Estimates for ideal, clean interfaces

formula	theory	remark	result
cubic CoGa(110)/perovskite YScO₃(001) interface	ML-estimated r2SCAN+rVV10	this method failed a lab check: work of separation	work of interfacial separation 1.4 J/m2
Be(0001)/ZnTiO₃(101̄4)	ML-estimated r2SCAN+rVV10	this method failed a lab check: a work of adhesion's change between two substrates	work of separation (WoS) 1.4 J/m2
tetragonal Pd₄S(110)/cubic AlP(100) interface	ML-estimated r2SCAN+rVV10	this method failed a lab check: work of separation	work of interfacial separation 2.8 J/m2
chalcopyrite CuInTe₂(110)/hexagonal CdSe(112̄0) interface	ML-estimated r2SCAN+rVV10	-	work of interfacial separation 0.3 J/m2
tetragonal Nb₂₁S₈(100)/orthorhombic FeAl₆(100) interface	ML-estimated r2SCAN+rVV10	-	work of interfacial separation 2.7 J/m2
CaFe2O4-type SrY₂O₄(001)/trigonal La₂O₃(0001) interface	ML-estimated r2SCAN+rVV10	-	work of interfacial separation 1.2 J/m2
Fm-3m Pt(100) on P-4m2 InGaSb2(100) [zincblende (110)]	ML-estimated r2SCAN+rVV10	this method failed a lab check: work of separation	work of interfacial separation 3.3 J/m2
R3c LiNbO3(11-20) on I4/mmm Sr4P2O(101)	ML-estimated r2SCAN+rVV10	-	work of interfacial separation 1.2 J/m2
Al₃Sc(111)/rutile-structured TiO₂(110)	ML-estimated r2SCAN+rVV10	this method failed a lab check: a work of adhesion's change between two substrates	work of separation (WoS) 1.8 J/m2
C15 YNi₂(100)/rhombohedral CaCN₂(011̄2) interface	ML-estimated r2SCAN+rVV10	this method failed a lab check: work of separation	work of interfacial separation 1 J/m2
hexagonal Co(0001)/scheelite-type CaZnF₄(101) interface	ML-estimated r2SCAN+rVV10	this method failed a lab check: work of separation	work of interfacial separation 1 J/m2
Ca(111) on Nb2O5(110) (B-type pentoxide structure)	ML-estimated r2SCAN+rVV10	this method failed a lab check: a work of adhesion's change between two substrates	work of separation (WoS) 3 J/m2
orthorhombic Cu₃Ge(100)/rhombohedral RbYS₂(101̄4) interface	ML-estimated r2SCAN+rVV10	this method failed a lab check: work of separation	work of interfacial separation 0.6 J/m2
rhombohedral NiS(112̄0)/orthorhombic CoGe₂(110) interface	ML-estimated r2SCAN+rVV10	-	work of interfacial separation 2.1 J/m2
cubic CaO(100)/tetragonal RuIn₃(101) interface	ML-estimated r2SCAN+rVV10	-	work of interfacial separation 0.7 J/m2
pyrite-type PdSb₂(100)/orthorhombic YF₃(010) interface	ML-estimated r2SCAN+rVV10	this method failed a lab check: work of separation	work of interfacial separation 0.2 J/m2
tetragonal FePd(101)/hexagonal Si₃N₄(101̄0) interface	ML-estimated r2SCAN+rVV10	this method failed a lab check: work of separation	work of interfacial separation 2.5 J/m2
cubic ZnAl₂O₄(100)/rhombohedral LiCoO₂(101̄4) interface	ML-estimated r2SCAN+rVV10	-	work of interfacial separation 2.1 J/m2
antiperovskite Ti₃InN(110)/rhombohedral AlF₃(101̄4) interface	ML-estimated r2SCAN+rVV10	this method failed a lab check: work of separation	work of interfacial separation 1.3 J/m2
bcc W(110)/cubic LaRu₂(110) interface	ML-estimated r2SCAN+rVV10	-	work of interfacial separation 4.9 J/m2
P-3m1 Tm2O2S(0001) on C2/c SrGeO3(10-1)	ML-estimated r2SCAN+rVV10	-	work of interfacial separation 0.8 J/m2
trigonal SnSe₂(0001)/cubic AlAs(110) interface	ML-estimated r2SCAN+rVV10	-	work of interfacial separation 0.4 J/m2
kesterite Cu₂ZnSnS₄(100)/tetragonal Na₂HgO₂(001) interface	ML-estimated r2SCAN+rVV10	-	work of interfacial separation 0.2 J/m2
cubic ScPt(110)/cubic AlAs(110) interface	ML-estimated r2SCAN+rVV10	this method failed a lab check: work of separation	work of interfacial separation 1.9 J/m2